Surrogate-model predictions

We ran ML-estimated r²SCAN+rVV10 on Pm-3m PrB6(111) on P-3m1 Ni2In3(10-10) and found that its work of separation is 1.85 J/m².
When P63/mmc NbSe2(0001) on I-42d CuAlTe2(103) is calculated with ML-estimated r²SCAN+rVV10 (remark: this method failed a lab check: work of separation), the work of separation is 0.3 J/m².
When I4/mcm BaTe2(101) on Cmce LaOS(110) is calculated with ML-estimated r²SCAN+rVV10, the work of separation is 0.94 J/m².
When Fm-3m Ca(100) on Pm-3m Rb3AuO(110) is calculated with ML-estimated r²SCAN+rVV10 (remark: this method failed a lab check: work of separation), the work of separation is 1.42 J/m².